Estimates, from a fitted model

Columns: ML-estimated Debye temperature Θ_D [K]; ML-estimated bulk modulus K [GPa]; ML-estimated volume per atom [Å³]
Mn₂FeNiGe₃: 370, 116, 13.61
Rb₃YGe₄: 180, 22.2, 33.1
Nb₆IrAu: 320, 225, 17.27
Fe₁.₂₉Ni₀.₇₁: 370, 121, 11.97
B2Ir2Sb: 260, 194, 13.46
MgS0.4O0.6: 680, 111, 12.63
K3SrCo2BAs4: 220, 32.5, 24.8
Ni3P2: 410, 178, 11.66
NdNbSi: 280, 90, 21.5
PrH₅CNCl₂O₂: 280, 26.7, 12.73
FeNi₂: 450, 179, 11.31
Ca₃Cd₂P₄: 340, 57, 22.6
Re7Au3: 340, 282, 15.45
Nb₀.₅₄Ti₀.₄₆: 240, 133, 17.76
Sr₀.₂S₀.₈Zn₂As₂: 300, 63, 21.2
P-6m2 SrAl0.89Ga0.11Ge: 260, 50, 25.2
I4/mmm HfFe11Zr: 390, 144, 13.36
Im-3m HfNbAlMnZr: 300, 128, 18.12
Ag₁₉NbS₁₂Se₄Si₂: 170, 48.6, 20.9
YMn3Sb3: 250, 49.7, 23.5
LaSbPt3: 200, 135, 20.2
Nb₇Fe₃Mo₈: 390, 222, 15.79
AlF₂ (aluminium difluoride): 360, 33.3, 13.49
CCeGe2Mo2: 350, 155, 16.43
Ca₇Rh₃: 240, 40.2, 27.6
La0.25Ca0.75: 200, 20.4, 42.1
Al₆Rh₅: 480, 183, 13.96
NaTa₁.₃₇Sn₀.₆₃S₄: 240, 47.5, 21.6
Sb6Pt6Rh: 190, 148, 19.73
TaSnO₂: 290, 133, 15.09
Eu₄Zr₃Si₅: 280, 66, 23.4
La0.882Fe0.098Cr0.81Se1.21: 240, 63, 23.2